Task: estimate the ML-r2SCAN meta-GGA result for AlO6Tm3 (Cmc21, no. 36).
Answer: bulk modulus B 167 GPa

Q: What does ML-r2SCAN meta-GGA give for MgWSiO6 (P312)?
A: The bulk modulus B is 164 GPa.

Q: What does ML-r2SCAN meta-GGA give for Cr2Hf8Te17 (P-6m2, no. 187)?
A: The bulk modulus B is 28.4 GPa.

Q: What does ML-r2SCAN meta-GGA give for C16O4Ti19 (P-3m1, no. 164)?
A: The bulk modulus B is 216 GPa.

Task: estimate the ML-r²SCAN+rVV10 result for AlB3NaNiS9Sc (P-1, no. 2).
Answer: bulk modulus B 37.1 GPa

Task: estimate the ML-r2SCAN meta-GGA result for Sr2Co3PtGe4 (P-4m2).
Answer: bulk modulus B 83 GPa

Task: estimate the ML-r2SCAN meta-GGA result for Br3CCs4N (R3m, no. 160).
Answer: bulk modulus B 13.8 GPa

Q: What does ML-r²SCAN+rVV10 give for Cd30Se32Ti (P-43m, no. 215)?
A: The bulk modulus B is 51.0 GPa.